# Machine-learning estimates (not simulated directly)

ML-r²SCAN+rVV10 gives the (001) surface of Ca4YPTe4 (I4/m) an E_surf of 0.49 J/m^2.
ML-r²SCAN+rVV10 predicts that the (10-14) surface of Gd2SbAs (R-3m) has an E_surf of 0.79 J/m^2.